In0.5625Ga0.4375As/Al0.5625Ga0.4375As0.375P0.625 on GaAs(001) / ML-HSE06+SOC (remark: this method failed a lab check) / valence-band edge of the first layer above that of the second layer 0.7 eV
Hg0.0625Cd0.125Mg0.8125S0.3125Te0.6875/Zn0.3125Mg0.6875Te on GaSb(110) / ML-HSE06+SOC (remark: this method failed a lab check) / valence-band edge of the first layer above that of the second layer -0.3 eV
junction between Si$_{0.0625}$Ge$_{0.9375}$ and Cd$_{0.3125}$Mg$_{0.6875}$S, pseudomorphic on Ge(001) / ML-HSE06+SOC (remark: this method failed a lab check) / valence-band edge of the first layer above that of the second layer 2.4 eV
junction between Al$_{0.4375}$Ga$_{0.5625}$As and In$_{0.4375}$Al$_{0.5625}$As$_{0.4375}$P$_{0.5625}$, pseudomorphic on AlAs$_{0.25}$P$_{0.75}$(110) / ML-HSE06+SOC (remark: this method failed a lab check) / valence-band edge of the first layer above that of the second layer 0.2 eV
In0.3125Ga0.6875As0.75Sb0.25/In0.375Al0.625As0.6875P0.3125 on InP(001) / ML-HSE06+SOC (remark: this method failed a lab check) / valence-band edge of the first layer above that of the second layer 0.6 eV
Al0.5Ga0.5As0.75Sb0.25/Cd0.0625Mg0.9375S0.8125Te0.1875 on InP(001) / ML-HSE06+SOC (remark: this method failed a lab check) / valence-band edge of the first layer above that of the second layer 1.6 eV
junction between Al$_{0.9375}$Ga$_{0.0625}$As and In$_{0.4375}$Al$_{0.5625}$As, pseudomorphic on GaAs(110) / ML-HSE06+SOC (remark: this method failed a lab check) / valence-band edge of the first layer above that of the second layer -0.4 eV
junction between In$_{0.9375}$Ga$_{0.0625}$P and In$_{0.1875}$Al$_{0.8125}$As$_{0.875}$P$_{0.125}$, pseudomorphic on InP(001) / ML-HSE06+SOC (remark: this method failed a lab check) / valence-band edge of the first layer above that of the second layer -0.1 eV
junction between In$_{0.0625}$Ga$_{0.9375}$As and GaAs, pseudomorphic on GaAs(001) / ML-HSE06+SOC (remark: this method failed a lab check) / valence-band edge of the first layer above that of the second layer 0.0 eV
Cd0.625Mg0.375Te/CdS0.25Te0.75 on CdSe0.25Te0.75(110) / ML-HSE06+SOC (remark: this method failed a lab check) / valence-band edge of the first layer above that of the second layer -0.1 eV
junction between In$_{0.5625}$Ga$_{0.4375}$As and AlSb, pseudomorphic on InP(110) / ML-HSE06+SOC (remark: this method failed a lab check) / valence-band edge of the first layer above that of the second layer -0.5 eV
Al0.1875Ga0.8125P/AlAs0.375P0.625 on Ge(110) / ML-HSE06+SOC (remark: this method failed a lab check) / valence-band edge of the first layer above that of the second layer 0.3 eV
junction between Al$_{0.25}$Ga$_{0.75}$Sb and In$_{0.1875}$Al$_{0.8125}$As$_{0.1875}$Sb$_{0.8125}$, pseudomorphic on InP(110) / ML-HSE06+SOC (remark: this method failed a lab check) / valence-band edge of the first layer above that of the second layer 0.3 eV
junction between Al$_{0.375}$Ga$_{0.625}$As$_{0.6875}$Sb$_{0.3125}$ and GaAs$_{0.3125}$Sb$_{0.6875}$, pseudomorphic on Al$_{0.75}$Ga$_{0.25}$Sb(001) / ML-HSE06+SOC (remark: this method failed a lab check) / valence-band edge of the first layer above that of the second layer -0.2 eV
junction between In$_{0.6875}$Ga$_{0.3125}$As and In$_{0.375}$Al$_{0.625}$Sb, pseudomorphic on InP(001) / ML-HSE06+SOC (remark: this method failed a lab check) / valence-band edge of the first layer above that of the second layer -0.7 eV
junction between AlAs$_{0.5}$P$_{0.5}$ and Al$_{0.25}$Ga$_{0.75}$As$_{0.625}$Sb$_{0.375}$, pseudomorphic on GaAs(001) / ML-HSE06+SOC (remark: this method failed a lab check) / valence-band edge of the first layer above that of the second layer -1.2 eV
junction between Al$_{0.6875}$Ga$_{0.3125}$As$_{0.75}$P$_{0.25}$ and GaAs, pseudomorphic on InP(001) / ML-HSE06+SOC (remark: this method failed a lab check) / valence-band edge of the first layer above that of the second layer -0.4 eV
junction between In$_{0.375}$Ga$_{0.625}$As and In$_{0.5}$Al$_{0.125}$Ga$_{0.375}$As$_{0.8125}$Sb$_{0.1875}$, pseudomorphic on GaAs(001) / ML-HSE06+SOC (remark: this method failed a lab check) / valence-band edge of the first layer above that of the second layer -0.3 eV
junction between GaSb and GaAs$_{0.3125}$Sb$_{0.6875}$, pseudomorphic on GaAs(001) / ML-HSE06+SOC (remark: this method failed a lab check) / valence-band edge of the first layer above that of the second layer 0.3 eV
InP/In0.5625Ga0.4375As0.8125Sb0.1875 on In0.375Ga0.625P(001) / ML-HSE06+SOC (remark: this method failed a lab check) / valence-band edge of the first layer above that of the second layer -0.8 eV
junction between In$_{0.1875}$Ga$_{0.8125}$Sb and In$_{0.5}$Al$_{0.5}$As$_{0.5}$Sb$_{0.5}$, pseudomorphic on GaSb(001) / ML-HSE06+SOC (remark: this method failed a lab check) / valence-band edge of the first layer above that of the second layer 0.6 eV
junction between In$_{0.5}$Al$_{0.0625}$Ga$_{0.4375}$As$_{0.8125}$Sb$_{0.1875}$ and GaP$_{0.0625}$Sb$_{0.9375}$, pseudomorphic on GaAs$_{0.0625}$Sb$_{0.9375}$(001) / ML-HSE06+SOC (remark: this method failed a lab check) / valence-band edge of the first layer above that of the second layer -0.3 eV
junction between In$_{0.6875}$Ga$_{0.3125}$As and In$_{0.375}$Al$_{0.5625}$Ga$_{0.0625}$As, pseudomorphic on InP(001) / ML-HSE06+SOC (remark: this method failed a lab check) / valence-band edge of the first layer above that of the second layer 0.3 eV
junction between Si$_{0.625}$Ge$_{0.375}$ and Si$_{0.6875}$Ge$_{0.3125}$, pseudomorphic on InP(001) / ML-HSE06+SOC (remark: this method failed a lab check) / valence-band edge of the first layer above that of the second layer 0.0 eV